These calculated values have been blurred a little, so none is exact.

Entry for the Ba_Hf-C_O associate in monoclinic hafnia (remark: the host may rearrange around Ba_Hf–C_O(+4); Ba_Hf–C_O(+4) may not be converged): approximate HSE06 metastable Ec − ε(3+/4+) = 2.82 eV.
Note that the approximate HSE06 metastable Ec − ε(-/0) for the In_Hf-Lu_Hf associate in monoclinic hafnia (P2₁/c, No. 14) (remark: the host may rearrange around In_Hf–Lu_Hf(0)) is about 4.20 eV.
In the approximate HSE06 description of Si on Sc's site next to interstitial H in cubic Sc2O3 (Ia-3), the metastable Ec − ε(-/0) is -0.26 eV.
With exchange and correlation described by approximate HSE06, the metastable Ec − ε(+/2+) for the F_O-Hᵢ associate in baddeleyite (zirconium dioxide) is 0.9 eV.
Our approximate HSE06 estimate of the metastable Ec − ε(0/+) for the O_N-Y_Al associate in 2H-aluminum nitride is about 0.91 eV.
The metastable Ec − ε(3-/2-) that approximate HSE06 assigns to the Sr_Hf-Hᵢ associate in ferroelectric orthorhombic hafnia is 3.8 eV.
The approximate HSE06 functional places the metastable Ec − ε(2-/-) for the Y_Ge-Y_Ge associate in quartz-type germania (remark: Y_Ge–Y_Ge(-2) has rearranged away from the named sites) at 3.06 eV.
The metastable Ec − ε(0/+) obtained with approximate HSE06 for the Sn_In-V_Zn associate in InGaZnO₄ (IGZO) (P2/m, No. 10, chemically ordered alloy) (remark: the host may rearrange around Sn_In–v_Zn(+1); Sn_In–v_Zn can rearrange into a lower defect) is about 2.1 eV.
If you need the metastable Ec − ε(0/+) for the N_O-Y_La associate in A-type lanthana, approximate HSE06 gives about 3.25 eV.
If approximate HSE06 is used for the V_O-Hᵢ associate in cubic yttria (Ia-3, No. 206), the resulting metastable Ec − ε(2+/3+) is about 3.0 eV.
Approximate HSE06 predicts the metastable Ec − ε(-/0) for the point defect Sr_Zr in baddeleyite (zirconium dioxide) (remark: the host may rearrange around Sr_Zr(0)) to be 3.52 eV.
Going by approximate HSE06, the metastable Ec − ε(+/2+) for F on O's site next to Si on La's site in hexagonal La2O3 (P-3m1) should be about 0.90 eV.
Next is the point defect V_Sc in cubic scandia, where approximate HSE06 puts the metastable Ec − ε(3-/2-) at 4.21 eV.
The approximate HSE06 result for the metastable Ec − ε(2+/3+) of N vacancy in Si2N2O (Cmc21) (remark: v_N(+3) can rearrange into a lower defect; v_N can rearrange into a lower defect) is 5.10 eV.
Note that the approximate HSE06 metastable Ec − ε(4-/3-) for the Ta_Hf-Y_Hf associate in HfZrO₄ (HZO) (Pc, No. 7, chemically ordered alloy) (remark: some electrons of Ta_Hf–Y_Hf(-4) may be the host's own) is about 0.78 eV.
With the approximate HSE06 functional, the metastable Ec − ε(2-/-) for the Al_Hf-In_Hf associate in monoclinic hafnia works out to 4.7 eV.
As for the Hf_La-Hf_La associate in A-lanthana (remark: a level of Hf_La–Hf_La(-1) may be missing), the metastable Ec − ε(-/0) with approximate HSE06 comes out at 0.5 eV.
Approximate HSE06 metastable Ec − ε(2+/3+) for the V_O-Hᵢ associate in alpha-quartz germania (remark: v_O–H_i(+3) may not be converged): about 2.53 eV.
